Approximate values: calculated results with some random noise added.

In the case of a nearest-neighbor Na<sub>Zn</sub>–Vac<sub>O</sub> pair in ZnO (zinc monoxide) (remark: a level of Na_Zn may be missing), the binding energy (positive if they attract) (Na_Zn(-1) + v_O(+2) → Na_Zn–v_O(+1)) from approximate PBE0 is 1.82 eV.
The approximate r2SCAN+rVV10 with HSE06 band edges number for the electron barrier from the lower sheet into the upper of a HfSe<sub>2</sub>/GaSe heterobilayer is about -1.8 eV.
Approximate HSE | Zn on Ga's site next to a vacancy of P in zinc-blende GaP (F-43m) | transition level below conduction band (-1/-2) | 0.41 eV
Q: What is the approximate r2SCAN+rVV10 work of separation for antiperovskite Ti<sub>3</sub>AlN (110)/tetragonal ZnSnAs<sub>2</sub> (110) (remark: this method failed a lab check: work of separation)? A: 3.23 J/m².
Our approximate HSE estimate of the transition level below conduction band (0/-1) for a nearest-neighbor As<sub>N</sub>–Fe<sub>Ga</sub> pair in GaN (gallium mononitride) is about 0.04 eV.
Approximate r2SCAN+rVV10 with HSE06 band edges | the cubic HfPdSn (110)/half-Heusler TmNiSb (110) interface (remark: 4f levels left out) | valence offset (film less substrate) | -0.19 eV
At the approximate HSE level, the transition level below conduction band (-3/-5) for a nearest-neighbor C<sub>Al</sub>–O<sub>i</sub> pair in sapphire (aluminum(III) oxide) (remark: some electrons of C_Al–O_i(-5) may be the host's own; C_Al–O_i(-5) may not be converged) is 0.79 eV.
For Be substituting for Ge or Si at the Si/Si<sub>0.75</sub>Ge<sub>0.25</sub>(001) interface (1.66×10¹⁴ atoms/cm²) (remark: the alloy is an ordered stand-in), we find the approximate HSE energy relative to the main interface site (in place of Si, in the interior of Si) to be about 0.3 eV.
Density functional theory with approximate r2SCAN with HSE06 band edges puts the hole barrier for AlGaN<sub>2</sub> (0001) with a Hf overlayer (remark: this method failed its lab check) at about 3.64 eV.
